Estimated by a model fitted to DFT

Crystal	Space group	System	Theory	Result
germanium	-	Ga_Ge-O_i complex	ML-estimated HSE06	binding energy (positive if they attract) (Ga_Ge(-1) + O_i(0) → Ga_Ge–O_i(-1)) 0.12 eV
zinc-blende CdTe	F-43m	Y_Cd substitutional defect adjacent to the Br-on-Te substitution	estimated HSE06	energy gain upon Br_Te(+1) + Y_Cd(+1) + 2 e⁻ → Br_Te–Y_Cd(0) 0.11 eV
zinc-blende GaAs	-	Sc replacing a Ga atom next to the Ga vacancy	ML-estimated HSE06	pair binding energy at total charge 0 0.14 eV
tetragonal SrTiO3	-	one Sc atom in place of a host Ti atom directly beside Cr at an interstitial site	ML-HSE06	complex binding energy for total charge +2 0.21 eV